Values estimated by a neural network for known or invented materials (not calculations).

1. Sr3CoHfO6 [C2/c]: ML-r2SCAN+U and HSE06 I_IR of the strongest band 1229 km/mol